# Estimates from a network trained on simulations for known or invented materials (not simulated directly)

ML-r2SCAN meta-GGA run on Y28Co25Ag7Sn5 [P4/mmm] finished: minimum unscreened plasma energy over polarizations = 1.34 eV
ML-r2SCAN and r2SCAN+rVV10 run on AgRhP2S6 [C2] finished: real part of the refractive index = 2.94
ML-r2SCAN meta-GGA run on Ta3NbO10 [P1], 300 K finished: lattice thermal diffusivity = 1.71 mm²/s
ML-r2SCAN meta-GGA run on Nb2AuSb3 [P-4m2] finished: sound velocity vT (shear mode) = 2.52 km/s
ML-r2SCAN, against HSE06's band edges run on CdZnS2 [P-4m2], P on S's site finished: trap depth of the deepest defect level, relative to the nearest band edge = 1.00 eV
ML-r2SCAN meta-GGA run on Sr2PtCu3Ge4 [P-4m2] finished: C33 = 127 GPa
ML-DD-RSH-CAM run on MgGa2GeN4 [I-42m], point defect v_N (remark: further charges may be stable) finished: transition level ε(0/+) measured down from the CBM = 0.67 eV
ML-r2SCAN+U+rVV10 run on K5MnCl8 [Cmmm] finished: energy offset ΔE to the next same-spin valence band = 0.611 eV